Estimates, from a fitted model

compound | ML-estimated average volume per atom [Å³]
R-3 KFeN3O3F6 | 13.99
SiB11H15C4Cl6 | 12.58
PdBrI | 30.2
Na6H4O3NCl | 13.72
Ba2Te7Cl6 | 32.5
GdCoB4 | 9.93
TiPt2 | 15.21
ZrC0.95N0.05 | 13.04
Li12HoB2Br3O9 | 12.54
Na3GaAs2 | 24.1
Na4HfF8 | 13.12
FeH4S6N6 | 15.27
Sr0.63Ba0.37I2O6 | 16.82
Na3Sr6La2V2O9 | 17.74
AgFe2O4 | 11.59
CdH4C4Se0.12O5.88 | 10.34
AuCrCu2 | 13.87
Ba2AuFeO4 | 16.93
Cs3Sr3AlAs4 | 35.1
NiIF | 20.1
C222_1 Rb2CdGeO4 | 17.68
Cs2TeSe4 | 36.5
K2RbTbAs2O8 | 16.45
Zn3H6Se2SO3F3 | 12.61
Zn2O2F9 | 12.93
YMg2Lu5O11 | 12.85
Na4In2Ge4O13 | 13.23
EuPdMn4S2 | 17.74
CuGa0.9Sn0.1S2 | 19.04
Ba4InSeO8 | 16.64
Cd5S2N6 | 16.58
C13H9NS | 10.62